Approximate values from a learned model for known or invented materials (not first-principles results):

We ran ML-r2SCAN+rVV10 on a (110) slab of In3Li3Ba6Te4O8 in No. 89 and found that its γ_surf is 0.8 J/m².
When the (01-12) surface of MnNb3VRu in R-3m is calculated with ML-r²SCAN, the γ_surf is 2.6 J/m².
We ran ML-HSE06 on FeRb2AsSe4 in No. 82 and found that its formation energy from the elements is -0.8 eV atom⁻¹.
When Al_Sn in SnIn2MgAs4 in No. 121 is calculated with ML-r2SCAN+rVV10 with HSE06 band edges (remark: further charges may be stable), the E(-/0) - E_VBM is 0.0 eV.